* GaHS [C2/m]: ML-HSE06 estimated electronic band gap 3.68 eV
* PdAg2Zn2 [Cm]: ML-r2SCAN incompressibility 121 GPa
* ScAlN2 (116) surface [I4/mmm]: ML-r²SCAN+rVV10 surface energy 1.58 J m-2
* MgZn2Te3 (010) surface [Cc]: ML-r2SCAN ionization potential (IP) 5.67 eV
* Cu (111) on an Al-terminated Ti2AlC (0001) substrate: ML-r²SCAN+rVV10 (remark: this method failed a lab check) W_sep 3.29 J m-2
* glassy Ga0.28K0.26Te0.2S0.26: ML-r²SCAN+rVV10 (remark: a learned potential made the glass) formation energy relative to the pure elements -0.77 eV atom⁻¹
* Ba13O12 (011) surface [Immm]: ML-r2SCAN surface energy 0.38 J m-2
* β-AlIn0.5Ga0.5O3/β-Al0.75Ga1.25O3 on β-Ga2O3(−201): an ML model of a dielectric-dependent hybrid with spin–orbit coupling (remark: this method failed a lab check) CBM of β-Al0.75Ga1.25O3 relative to β-AlIn0.5Ga0.5O3 0.28 eV
* MgHgGe2P4 [I-4]: ML-r2SCAN electron effective mass 0.173 m_0
* NaInP2S7 [C2]: ML-HSE06 estimated electronic band gap 3.18 eV
* PaTa2B3O12 [Fddd], for T = 300 K: ML-r2SCAN isotopically pure lattice thermal conductivity 14.7 W m-1 K-1
* amorphous Si59Al29B12 oxynitride with 45% N: ML-r²SCAN+rVV10 (remark: a learned potential made the glass) formation energy relative to the pure elements -2.05 eV atom⁻¹
* Fm-3m NaBr(110) on Fdd2 Ba3P4(010): ML-r²SCAN+rVV10 (remark: this method failed a lab check) W_sep 0.50 J m-2
* PdCu2Be6 [R-3m]: ML-r2SCAN shear modulus μ 104 GPa
* PTaO4 [Pna21], P self-interstitial (P_{i}): ML-r²SCAN with HSE06 band edges (remark: further charges may be stable) acceptor ionization energy (0/-) 2.13 eV
* Cu4CoClO5 [Cmcm]: ML-HSE06 electronic contribution to the dielectric constant 5.00
* monolayer WS2 on In(001): ML-r²SCAN+rVV10 unrelaxed work of separation W_sep 0.38 J m-2
* monolayer BiOI on Zn(10-10): ML-r²SCAN+rVV10 with HSE06 band edges (remark: this method failed a lab check) n-SBH -0.32 eV
* TiIn2Sn [P4/mmm]: ML-r2SCAN incompressibility 75 GPa
* β-Al1.5Ga0.5O3/β-AlGaO3 heterostructure, pseudomorphic on β-AlIn0.5Ga0.5O3(−201): an ML model of a dielectric-dependent hybrid with spin–orbit coupling (remark: this method failed a lab check) CBM of β-AlGaO3 relative to β-Al1.5Ga0.5O3 -0.36 eV
* BaNbTcO7 (10-14) surface [R-3]: ML-r2SCAN ionization potential (IP) 7.62 eV
* amorphous Zn73Zr27 oxide: ML-r²SCAN+rVV10 (remark: a learned potential made the glass) material density 5.52 g/cm³
* BeZnCd2Se4 (001) surface [I-42m], from the bulk band edges: ML-HSE06 ionization potential (IP) 5.69 eV
* 1L-PtS2 supported on Pd (111): ML-r²SCAN+rVV10 unrelaxed work of separation W_sep 1.75 J m-2
* Ga2Zn(H2P2O7)2·2H2O [P-1]: ML-r2SCAN static relative permittivity 6.14
* Ca2SiO4 [Cm]: ML-r²SCAN+rVV10 hole effective mass 4.5 m_0
* RhRu [Pmma], V_{Rh} migration, path: the easiest: ML-r²SCAN on a learned potential's paths activation energy for migration 2.01 eV
* monoclinic Ba2Bi2O5 (100)/tetragonal Zn3P2 (001) heterojunction: ML-r²SCAN+rVV10 with HSE06 band edges VBM of Ba2Bi2O5 relative to Zn3P2 -2.24 eV
* Ti6GaAl [P-6m2]: ML-r2SCAN formation energy per atom -0.31 eV atom⁻¹
* Zn2VN3 [Cmc21], at 300 K: ML-r²SCAN+rVV10 isotopically pure lattice thermal conductivity 28.3 W m-1 K-1
* cubic LaMg (110)/cubic AlSb (110) interface: ML-r²SCAN+rVV10 with HSE06 band edges (remark: this method failed a lab check) n-SBH 0.77 eV
* Rh2CuBi6 [Cm], (001) surface: ML-r2SCAN surface energy 0.34 J m-2